Surrogate-model predictions

We ran ML-estimated r2SCAN+rVV10 on Fm-3m K2Pt(110) on I-42d CuGaS2(110) and found that its work of separation is 1.09 J/m².